| compound | space group | method | width of hyperbolic range [eV] |
|---|---|---|---|
| intermetallic Ba₂Ir₇Zn | P-4m2 | ML-r2SCAN | 0.00 |